Estimates, from a fitted model

Columns: ML-estimated elastic constant C13 [GPa]; ML-estimated hardness [gigapascals]; ML-estimated melting point [K]; ML-estimated bulk modulus K [gigapascals]; ML-estimated average atomic volume [Å³]
Mg0.96Mn0.04O2H2 9, 3.48, 995, 41.3, 8.18
BrCuF 14, 1.51, 699, 22.7, 18.45
SrRhGa5 47, 3.96, 1136, 75, 19.09
CrGa2 48, 3.53, 1029, 90, 14.82
Ti0.9Ge0.1O2 140, 8.5, 1804, 197, 10.87
Mg3Na6O14Si4 50, 5.4, 1504, 74, 12.50
Ti1.25Al0.75 59, 6.6, 1769, 114, 16.79
CaF5Sm 55, 2.63, 1291, 82, 13.18
Ba2O 7.5, 1.23, 1210, 15.9, 41.3
KSn3 14, 1.11, 680, 23.2, 32.7
ordered Al0.75In0.25N 110, 13.6, 2280, 181, 11.52
SnH3 5.5, 1.37, 232, 9.2, 15.69
HfMgO3 100, 11.7, 2440, 172, 11.13
erbium niobate 140, 5.5, 2079, 180, 12.15